Rough figures, taken from calculations and perturbed at random.

Using approximate HSE06 hybrid DFT, we find that the (+3/+1) level's depth below the conduction band minimum for V$_\text{O}$–H$_\text{i}$ in bixbyite In$_{2}$O$_{3}$ (remark: the atom fills the vacancy) is 0.22 eV.
Note that the approximate HSE06 hybrid DFT (0/-1) level's depth below the conduction band minimum for Ta$_\text{Hf}$–H$_\text{i}$ in monoclinic HfZrO$_{4}$ (Pc, ordered alloy) is 1.04 eV.
At the approximate HSE06 hybrid DFT level, the (+2/+1) level's depth below the conduction band minimum for F on O's site next to a vacancy of Ge in α-quartz GeO2 (P3121) (remark: a lower state of F_O–v_Ge(+2) may be missing; F_O–v_Ge(+1) can rearrange into a lower defect; F_O–v_Ge can rearrange into a lower defect) is about 3.84 eV.
The approximate HSE06 hybrid DFT (0/-1) level's depth below the conduction band minimum for Mg$_\text{Ti}$–Sc$_\text{Ti}$ in tetragonal SrTiO$_{3}$ (remark: sensitive to the host's soft mode; the perfect host can distort, which the reference lacks; Mg_Ti–Sc_Ti(0) has rearranged away from the named sites; the host may rearrange around Mg_Ti–Sc_Ti(0); Mg_Ti–Sc_Ti(-1) has rearranged away from the named sites; the host may rearrange around Mg_Ti–Sc_Ti(-1)) is 2.9 eV.
We report the approximate HSE06 hybrid DFT (+2/0) level's depth below the conduction band minimum for Re$_\text{Mo}$–H$_\text{i}$ in 2H-MoS$_{2}$ (P6$_{3}$/mmc) as 1.38 eV.
The approximate HSE06 hybrid DFT functional places the (-4/-5) level's depth below the conduction band minimum for C$_\text{Al}$–Ga$_\text{Al}$ in alpha-Al$_{2}$O$_{3}$ (remark: C_Al–Ga_Al(-4) has rearranged away from the named sites; the host may rearrange around C_Al–Ga_Al(-4); C_Al–Ga_Al(-4) may not be converged; C_Al–Ga_Al(-5) can rearrange into a lower defect; C_Al–Ga_Al(-5) has rearranged away from the named sites; the host may rearrange around C_Al–Ga_Al(-5); some electrons of C_Al–Ga_Al(-5) may be the host's own; C_Al–Ga_Al(-5) may not be converged) at 0.14 eV.
For the (0/-1) level's depth below the conduction band minimum for Si$_\text{Al}$–H$_\text{i}$ in α-Al$_{2}$O$_{3}$ (R-3c), the approximate HSE06 hybrid DFT value is about 1.87 eV.
The (-1/-2) level's depth below the conduction band minimum that approximate HSE06 hybrid DFT assigns to Al on Zr's site next to W on Hf's site in HfZrO4 (Pc, an ordered alloy) is about 1.27 eV.
Here the (+3/+2) level's depth below the conduction band minimum for Ga$_\text{Zr}$–N$_\text{O}$ in monoclinic ZrO$_{2}$ is given by approximate HSE06 hybrid DFT as about 4.0 eV.
Method: approximate HSE06 hybrid DFT; property: (+3/+1) level's depth below the conduction band minimum; structure: Ca$_\text{Ga}$–N$_\text{O}$ in monoclinic Ga$_{2}$O$_{3}$ (remark: Ca_Ga–N_O(+1) has rearranged away from the named sites; the host may rearrange around Ca_Ga–N_O(+1)); value: about 2.91 eV.
